Values estimated by a neural network.

| Crystal | Functional | Contact potential [eV] |
|---|---|---|
| monoclinic HfTe$_3$ (001)/PdC$_2$ (110) (Pnnm) | ML-r2SCAN+rVV10 | 0.41 |
| α-Al (110)/hexagonal WC (10$\bar{1}$0) | ML-r2SCAN+rVV10 | -1.34 |
| rutile IrO$_2$ (110)/cubic ScPd$_3$ (100) | ML-r2SCAN+rVV10 | 1.85 |
| orthorhombic Pd$_3$B (010)/delafossite PtCoO$_2$ (0001) | ML-r2SCAN+rVV10 | -0.60 |